Machine-learning estimates, not calculations

Interstitial N diffusion in InP (F-43m) (zinc-blende, charge +2) was studied in ML-r2SCAN, where its diffusion barrier equals 1.62 eV.